ML-r²SCAN+rVV10 gives GaF2 (space group Pnna, No. 52) a m_e* of 0.81 mₑ. ML-r²SCAN predicts that a (102)-oriented surface of Hf2TaAl (space group P4/mmm, No. 123) has a surface energy σ of 2.08 J/m^2.